Compound, Symmetry, System, Method, Remark, Formation energy with Fermi level in mid gap [eV]
Al2SiO5, P-1, "H_i, in the growth that favours it most", ML-r2SCAN with HSE06 band edges, further charges may be stable, 1.9